Estimates from a network trained on simulations for known or invented materials:

Compound & Space group & Case & Method & Remark & Result \\
\hline
strontium mercury oxide SrHgO$_2$ & No. 166 & strontium-site sodium & an ML model of the study of a defect (r2SCAN, against HSE06's band edges, with one trapped carrier's self-interaction removed) & further charges may be stable & mid-gap defect formation energy in the most favourable chemical-potential limit 1.01 eV \\
CdP2 & P43212 & Se on P's site & an ML model of the study of a defect (r2SCAN, against HSE06's band edges) & further charges may be stable & mid-gap defect formation energy in the most favourable chemical-potential limit 1.32 eV \\
SiS$_2$ & No. 122 & sulfur-site carbon & an ML model of the study of a defect (r2SCAN, against HSE06's band edges) & further charges may be stable & mid-gap defect formation energy in the most favourable chemical-potential limit 3.13 eV \\
Bi$_2$Si$_3$O$_9$ & No. 176 & oxygen-site fluorine, in the growth that favours it most & ML-r2SCAN with HSE06 band edges & further charges may be stable & defect formation energy with E$_F$ halfway between the VBM and CBM 0.79 eV \\
Ge$_2$TeSe & No. 6 & tellurium-site iodine, in the growth that favours it most & ML-r2SCAN+rVV10 with HSE06 band edges & further charges may be stable & defect formation energy with E$_F$ halfway between the VBM and CBM 1.48 eV \\
cadmium beryllium oxide CdBeO$_2$ & No. 115 & native cadmium interstitial, in the growth that favours it most & ML-r2SCAN+rVV10 with HSE06 band edges & further charges may be stable & defect formation energy with E$_F$ halfway between the VBM and CBM 2.40 eV \\
calcium palladium oxide CaPdO$_3$ & No. 62 & calcium-site lithium & an ML model of the study of a defect (r2SCAN, against HSE06's band edges) & further charges may be stable & mid-gap defect formation energy in the most favourable chemical-potential limit 1.60 eV \\
barium scandium telluride BaSc$_2$Te$_4$ & No. 62 & hydrogen interstitial defect & an ML model of the study of a defect (r2SCAN+rVV10, against HSE06's band edges) & further charges may be stable & mid-gap defect formation energy in the most favourable chemical-potential limit 1.80 eV \\
In$_3$PO$_4$ & No. 173 & indium-site tin, in the growth that favours it most & ML-r2SCAN with HSE06 band edges & further charges may be stable & defect formation energy with E$_F$ halfway between the VBM and CBM 0.88 eV \\
magnesium titanium oxide MgTiO$_3$ & No. 161 & magnesium-site cobalt, in the growth that favours it most & ML-r2SCAN with HSE06 band edges & further charges may be stable & defect formation energy with E$_F$ halfway between the VBM and CBM 0.08 eV \\
Cd$_4$GeS$_6$ & No. 9 & boron interstitial defect, in the growth that favours it most & ML-r2SCAN+rVV10 with HSE06 band edges & further charges may be stable & defect formation energy with E$_F$ halfway between the VBM and CBM 1.62 eV \\
sodium strontium ruthenium oxide NaSr$_3$RuO$_6$ & No. 167 & native strontium interstitial, in the growth that favours it most & ML-r2SCAN with HSE06 band edges & further charges may be stable & defect formation energy with E$_F$ halfway between the VBM and CBM 4.07 eV \\